formula  symmetry  system  functional  remark  result
ordered Ga₀.₈₇₅Al₀.₁₂₅P  F4̄3m  Hg on the Ga site (Hg_Ga)  an ML model of the study of a defect (r2SCAN, against HSE06's band edges)  further charges may be stable  E_f(defect) at EF = (EV + EC)/2 for the most favorable chemical potentials 0.64 eV
LaPbN  P4/nmm  neutral N vacancy (V_N), nitrogen-rich environment  ML-r2SCAN+rVV10  -  E_f 1.02 eV
Y₃PtAl₃Si₂  P6̄2m  neutral Al vacancy (V_Al), aluminum-rich environment  ML-r²SCAN  -  E_f 1.32 eV
yttrium arsenate  I4₁/amd  N on the O site (N_O)  ML-r2SCAN with HSE06 band edges  further charges may be stable  E(+/0) - E_VBM 1.49 eV
ZrOs on GaP(001)  -  -  ML-r²SCAN  -  interface energy per unit area 0.57 J/m^2
TeMoO₄  I4₁md  -  ML-HSE  -  ε∞ 6.45
CaCu₅In (011)  Pnma  -  an ML model of the study of adsorption in HSE06+D4 (starting from r2SCAN's structures)  -  ΔE_ads(COOH) at the HSE06-D4 level -1.89 eV
tetragonal HfO₂(100)/tetragonal Ba₃TiS₅(001) heterojunction  -  -  ML-r2SCAN+rVV10 with HSE06 band edges  -  valence band lineup (HfO₂ measured from Ba₃TiS₅) -2.83 eV
amorphous silicon tantalum oxynitride (Si₀.₇₆Ta₀.₂₄O₁.₆₄₉N₀.₃₁₄)  -  -  ML-r2SCAN+rVV10  a learned potential made the glass  gravimetric density 3.85 g/cm³
PtSi₂O₆ (130)  Pbcn  -  ML-r²SCAN  -  ionization potential 7.10 eV
calcium magnesium metasilicate  C2/c  N on the O site (N_O), optimal growth conditions for forming the defect  ML-r2SCAN with HSE06 band edges  further charges may be stable  defect formation energy E^f for a mid-gap Fermi level 1.34 eV
Ti2PtC  C2/m  -  ML-r²SCAN  -  estimated energy band gap 0.00 eV
Sn₂Ge₆Sb₄Ir₃Rh₉  P2₁/m  -  ML-r²SCAN  -  bare plasma frequency ωpl 2.90 eV
Mo2Tc2C3  P-6m2  -  ML-r²SCAN  -  E_form -0.11 eV per atom
MgScTa₂N₄  Imma  pair of Mg_Ta and Ta_Mg antisite defects, charge: 0  ML-r²SCAN  -  antisite pair formation energy (nearby sites) -0.34 eV
amorphous Ta47Si44Y9 oxynitride with 6% N  -  -  ML-r²SCAN  a learned potential made the glass  energy of formation (E_form) -2.88 eV per atom